A fitted model's guesses for real and hypothetical materials (not simulated directly)

triclinic CuInTiMgTe4 [P-1] | ML-r2SCAN shifted to the HSE06 gap | Δn(λ → ∞) 0.47
triclinic Ge14H10N2NiO4Se4 [P-1] | ML-r2SCAN+rVV10 shifted to the HSE06 gap | Δn(λ → ∞) 0.235
orthorhombic BiYCS5 [Pbca] | ML-r2SCAN shifted to the HSE06 gap | Δn(λ → ∞) 0.168
monoclinic Ag2SeO3 [P21/c] | ML-r2SCAN shifted to the HSE06 gap | Δn(λ → ∞) 0.068
monoclinic CsPCl6 [C2/c] | ML-r2SCAN+rVV10 shifted to the HSE06 gap | Δn(λ → ∞) 0.0142
monoclinic CsTeNbO6 [P21/c] | ML-r2SCAN shifted to the HSE06 gap + spin-orbit coupling | Δn(λ → ∞) 0.065
trigonal U2ScLi3O9 [P-3m1] | ML-r2SCAN shifted to the HSE06 gap + spin-orbit coupling | Δn(λ → ∞) 0.0162
triclinic CeLa3Rb4S8 [P-1] | ML-r2SCAN+rVV10 shifted to the HSE06 gap | Δn(λ → ∞) 0.077
trigonal In4MgP4Te [P3m1] | ML-r2SCAN+rVV10 shifted to the HSE06 gap | Δn(λ → ∞) 0.059
C10H10ClCoNO3 [P-1] | ML-r2SCAN+rVV10 shifted to the HSE06 gap | Δn(λ → ∞) 0.237
Ca3Sr4O7 [Immm] | ML-r2SCAN shifted to the HSE06 gap | Δn(λ → ∞) 0.0033
NiGaTiO6 [I4/m] | ML-r2SCAN+U shifted to the HSE06 gap | Δn(λ → ∞) 0.267